Note: every value here is a machine-learned estimate of the named method's result; none was calculated or measured. Some random noise has been added.

Result for an extra Pt atom between lattice sites in the first coordination shell of interstitial Zn in diamond (remark: all defects neutral), ML-estimated HSE06 level, binding energy: 3.5 eV.
[ML-estimated HSE06] The binding energy (energy released when two neutral defects form a neutral pair) for Co substituting for Zr next to the B-on-Hf substitution in HfZrO4 (Pc) is 0.51 eV.
Using ML-estimated HSE06, we find that the binding energy (drop in energy from two distant neutral defects to one neutral pair) for the Br-on-O substitution and B occupying one Si site side by side in zircon, ZrSiO4 is about 6.49 eV.
This section concerns Sr on the C sublattice and a vacancy on neighbouring sites in C, whose neutral-pair binding energy in ML-estimated HSE06 is about 8.52 eV.
